Estimated by a model fitted to DFT

When a film of trigonal Sb₂Te(0001) on cubic SnTe(100) is calculated with surrogate r²SCAN+rVV10 (remark: this method failed a lab check: work of separation), the interface separation energy is 0.37 J m-2. When a film of hexagonal Zr₅Si₃(0001) on orthorhombic Ag₂BaSnS₄(010) is calculated with surrogate r²SCAN+rVV10 (remark: this method failed a lab check: work of separation), the interface separation energy is 2.4 J m-2. We ran surrogate r²SCAN+rVV10 on a film of fcc Pd(110) on hexagonal Ta₂AlC(0001) and found that its interface separation energy is 5.39 J m-2. When a film of orthorhombic Pd₇Se₄(010) on trigonal CaZn₂P₂(0001) is calculated with surrogate r²SCAN+rVV10 (remark: this method failed a lab check: work of separation), the interface separation energy is 1.53 J m-2.